Predictions of a model fitted to DFT for possibly hypothetical materials (not first-principles results).

We ran ML-r2SCAN on Sn2Al2O7 (space group C2/c, No. 15) and found that its static dielectric constant ε0 is 8.0.
When Ba2B2Ti4Te13 (space group C2/m) is calculated with ML-r2SCAN+U and HSE06, the static dielectric constant ε0 is 23.9.
We ran ML-r2SCANh on NbGaSr2O6 (space group P21/c, No. 14) and found that its static dielectric constant ε0 is 28.0.
We ran ML-HSE06 on WAl2O6 (space group Aea2, No. 41) and found that its static dielectric constant ε0 is 17.8.